Sr2InCrO6 in P21/c
functional: ML-r2SCAN meta-GGA
13 component of the elastic stiffness tensor in Voigt notation: 110 GPa

Ta14CrNi8As4 in P4/m, No. 83
functional: ML-r2SCAN meta-GGA
44 component of the elastic stiffness tensor in Voigt notation: 98 GPa

TiGe3O8 in P3221, No. 154
functional: ML-HSE06 hybrid DFT
predicted lowest direct bandgap: 5.9 eV

RaSc2Os in P4/nmm
functional: ML-r2SCAN meta-GGA
density: 6.5 g/cc